Machine-learning estimates, not calculations

crystal	theory	remark	interface separation energy [J/m2]
Zr5Te4(100) [I4/m] on Bi2O2Se(101) [I4/mmm]	estimated r²SCAN+rVV10	this method failed a lab check: work of separation	0.38